Within ML-r²SCAN with HSE06 band edges, the Zr3Au/Si(110) interface (remark: this method failed a lab check) is found to have an n-type Schottky barrier of 0.33 eV.
amorphous Si75Mg15Al10 oxide was studied in ML-r2SCAN meta-GGA (remark: a learned potential made the glass), where its ΔE_form equals -2.93 eV/atom.
Within ML-r²SCAN with HSE06 band edges, the V3Sb/AlGaN2(000-1) interface (remark: this method failed a lab check) is found to have an n-type Schottky barrier of 1.65 eV.
Fr2SiOI5 (P63/mmc) was studied in ML-r²SCAN+U+rVV10, where its formation energy per atom equals -1.25 eV/atom.
Within ML-r2SCAN meta-GGA, the (2 1 1) surface plane of K2Mo3Se4 (Pm-3m) (from the bulk band edges) is found to have an E_vac − E_VBM of 4.13 eV.
AgMgPS4 (Pna21) (at 300 K) was studied in ML-r2SCAN meta-GGA, where its κL (isotopically pure) equals 1.15 W/m·K.
The (1 1 6) surface plane of PdFe2 (I4/mmm) was studied in ML-r2SCAN meta-GGA, where its surface formation energy equals 2.03 J/m².
Ba2GeO4 (P-3m1) was studied in ML-HSE06 hybrid DFT, where its predicted bandgap equals 5.32 eV.